calcium oxide(10$\bar{1}$0) slab (space group P6$_{3}$/m, hexagonal), from the bulk band edges
functional: ML-r2SCAN
ionisation energy: 4.25 eV

CrN$_{3}$Y(001) slab (space group P2$_{1}$/m, monoclinic), from the bulk band edges
functional: ML-r2SCAN
ionisation energy: 5.64 eV

Mg15Te5H42Ru2Pt7 (space group P3m1), (11-20) surface, from the bulk band edges
functional: ML-r2SCAN
ionisation energy: 4.95 eV

calcium peroxide(110) slab (space group Pa$\bar{3}$, cubic), from the bulk band edges
functional: ML-HSE06
ionisation energy: 5.55 eV

Al$_{2}$P$_{4}$Sr$_{3}$(112) slab (space group Pnma, orthorhombic), from the bulk band edges
functional: ML-HSE06
ionisation energy: 3.99 eV

BeCd$_{2}$Te$_{3}$(100) slab (space group Cmc2$_{1}$, orthorhombic), from the bulk band edges
functional: ML-r²SCAN+rVV10
ionisation energy: 5.47 eV

BaCu2O3 (space group Pmmn), (100) surface, from the bulk band edges
functional: ML-HSE06
ionisation energy: 4.80 eV

F$_{7}$InMnZr(010) slab (space group Cmcm, orthorhombic), from the bulk band edges
functional: ML-r²SCAN+U
ionisation energy: 6.18 eV

CaKPSe$_{4}$(001) slab (space group P2$_{1}$/m, monoclinic), from the bulk band edges
functional: ML-r²SCAN+rVV10
ionisation energy: 4.06 eV

Cd$_{2}$N$_{2}$Sr(0001) slab (space group P$\bar{3}$m1, trigonal), from the bulk band edges
functional: ML-r2SCAN
ionisation energy: 3.90 eV

F$_{6}$MoZn(10$\bar{1}$1) slab (space group R$\bar{3}$, rhombohedral), from the bulk band edges
functional: ML-HSE06
ionisation energy: 8.29 eV

Cu$_{2}$NiO$_{18}$P$_{6}$(100) slab (space group P4$_{2}$/mnm, tetragonal), from the bulk band edges
functional: ML-HSE06
ionisation energy: 9.47 eV

LiSe$_{2}$Ta(11$\bar{2}$3) slab (space group R3m, rhombohedral), from the bulk band edges
functional: ML-HSE06
ionisation energy: 4.16 eV

CuO$_{4}$Y$_{2}$(110) slab (space group Cmce, orthorhombic), from the bulk band edges
functional: ML-r2SCAN
ionisation energy: 4.08 eV

C$_{2}$DyO$_{6}$Rb(001) slab (space group C2/c, monoclinic), from the bulk band edges
functional: ML-r2SCAN
remark: 4f levels left out
ionisation energy: 6.78 eV

CuN$_{2}$P(102) slab (space group I$\bar{4}$2d, tetragonal), from the bulk band edges
functional: ML-HSE06
ionisation energy: 6.25 eV

Ca$_{2}$O$_{22}$P$_{7}$Sr$_{2}$V$_{7}$(001) slab (space group C2, monoclinic), from the bulk band edges
functional: ML-HSE06
ionisation energy: 4.32 eV

AuCsHgSe$_{2}$(211) slab (space group P$\bar{4}$2$_{1}$m, tetragonal), from the bulk band edges
functional: ML-r²SCAN+rVV10
ionisation energy: 4.90 eV

AgAuF$_{3}$(100) slab (space group Pmmn, orthorhombic), from the bulk band edges
functional: ML-HSE06
ionisation energy: 7.46 eV

C9H13ClN2O2 (space group P-1), (101) surface, from the bulk band edges
functional: ML-HSE06
ionisation energy: 6.30 eV

Ba$_{9}$Co$_{4}$Fe$_{2}$O$_{18}$(10$\bar{1}$0) slab (space group P$\bar{6}$, hexagonal), from the bulk band edges
functional: ML-r²SCAN+U
ionisation energy: 3.56 eV

ClFRb(102) slab (space group I4/mmm, tetragonal), from the bulk band edges
functional: ML-HSE06
ionisation energy: 6.97 eV

Ba2CuZn2P3 (space group P63/mmc), (11-24) surface, from the bulk band edges
functional: ML-r2SCAN
ionisation energy: 2.95 eV

Hg(SH)$_{2}$·H$_{2}$S(120) slab (space group Pmc2$_{1}$, orthorhombic), from the bulk band edges
functional: ML-r²SCAN+rVV10
ionisation energy: 6.27 eV

Si8Te9Se3O4 (space group Aem2), (010) surface, from the bulk band edges
functional: ML-HSE06
ionisation energy: 5.83 eV

FPTh(101) slab (space group P4/nmm, tetragonal), from the bulk band edges
functional: ML-r2SCAN
ionisation energy: 4.80 eV

BeMg$_{2}$O$_{3}$(110) slab (space group Imm2, orthorhombic), from the bulk band edges
functional: ML-HSE06
ionisation energy: 6.45 eV

F$_{3}$FrK(001) slab (space group I4/mcm, tetragonal), from the bulk band edges
functional: ML-r2SCAN
ionisation energy: 5.82 eV

yttrium disilicate(13$\bar{3}$) slab (space group C2/m, monoclinic), from the bulk band edges
functional: ML-HSE06
ionisation energy: 7.96 eV

AsOsTe(001) slab (space group P2$_{1}$/c, monoclinic), from the bulk band edges
functional: ML-HSE06
ionisation energy: 5.24 eV

Ac$_{2}$CoO$_{8}$Pu(001) slab (space group P$\bar{1}$, triclinic), from the bulk band edges
functional: ML-HSE06
ionisation energy: 6.53 eV

MgCa2V2O8 (space group R-3), (01-12) surface, from the bulk band edges
functional: ML-HSE06
ionisation energy: 8.23 eV